P63/mmc Zr2InN(10-10) on I4/mmm Sr3Ti2O7(001); ML-r2SCAN+rVV10 with HSE06 band edges (remark: this method failed a lab check); electron barrier height: 0.09 eV
Ta6S(10-1)/Y3TaO7(110) Schottky contact; ML-r2SCAN+rVV10 with HSE06 band edges (remark: this method failed a lab check); electron barrier height: 0.85 eV
PtSi(011)/triclinic HfZrO4(001) [baddeleyite (001)] Schottky contact; ML-r2SCAN+rVV10 with HSE06 band edges (remark: this method failed a lab check); electron barrier height: 1.14 eV
Pd2B(101)/BaCl2(001) Schottky contact; ML-r2SCAN+rVV10 with HSE06 band edges (remark: this method failed a lab check); electron barrier height: 2.94 eV
CoAl(111)/RbF(100) Schottky contact, coincidence cell 2; ML-r2SCAN+rVV10 with HSE06 band edges (remark: this method failed a lab check); electron barrier height: 1.49 eV
I41/amd Zr9S2(001) on I-42d CuBS2(110); ML-r2SCAN+rVV10 with HSE06 band edges (remark: this method failed a lab check); electron barrier height: 1.26 eV
RuO2(100)/SrCaSn(001) Schottky contact; ML-r2SCAN+rVV10 with HSE06 band edges (remark: this method failed a lab check); electron barrier height: 0.66 eV
Al(110)/InGaSb2(001) [zincblende (100)] Schottky contact; ML-r2SCAN+rVV10 with HSE06 band edges (remark: this method failed a lab check); electron barrier height: 0.14 eV
Cmcm ScGe(111) on C2/m Al2O3(100); ML-r2SCAN+rVV10 with HSE06 band edges (remark: this method failed a lab check); electron barrier height: 2.17 eV
hexagonal C(0001)/BaCu2Se2(001) Schottky contact; ML-r2SCAN+rVV10 with HSE06 band edges (remark: this method failed a lab check); electron barrier height: 1.10 eV
Fm-3m HoAs(100) on P4/nmm LaCuOS(102); ML-r2SCAN+rVV10 with HSE06 band edges (remark: this method failed a lab check; 4f levels left out); electron barrier height: 1.63 eV
La2BiO2(103)/Ba2ZnO3(010) Schottky contact; ML-r2SCAN+rVV10 with HSE06 band edges (remark: this method failed a lab check); electron barrier height: 1.96 eV
Ca(110)/KCl(100) Schottky contact; ML-r2SCAN+rVV10 with HSE06 band edges (remark: this method failed a lab check); electron barrier height: 0.62 eV
NiAl(110)/Ar(111) Schottky contact; ML-r2SCAN+rVV10 with HSE06 band edges (remark: this method failed a lab check); electron barrier height: 4.13 eV
Ti2AlN(0001)/cubic SrZrO3(100) Schottky contact, coincidence cell 4; ML-r2SCAN+rVV10 with HSE06 band edges (remark: this method failed a lab check); electron barrier height: 0.64 eV
Cmcm Y3Ge4(001) on R-3m NaInSe2(01-12); ML-r2SCAN+rVV10 with HSE06 band edges (remark: this method failed a lab check); electron barrier height: 0.05 eV